Estimated by a model fitted to DFT

KSnAs (10-10) with a Pd<sub>7</sub>Se<sub>2</sub> (001) overlayer was studied in ML-r²SCAN+rVV10 (remark: this method failed a lab check: work of separation), where its work of separation equals 1.4 J/m^2.

Within ML-r²SCAN+rVV10, BaCO<sub>3</sub> (001) with a LaNbO<sub>4</sub> (110) overlayer is found to have a work of separation of 1.2 J/m^2.

Within ML-r²SCAN+rVV10, ScB<sub>2</sub> (11-20) with a Cr<sub>5</sub>B<sub>3</sub> (001) overlayer is found to have a work of separation of 4.8 J/m^2.

Within ML-r²SCAN+rVV10, Gd<sub>2</sub>BiO<sub>2</sub> (101) with an YAg (110) overlayer is found to have a work of separation of 2 J/m^2.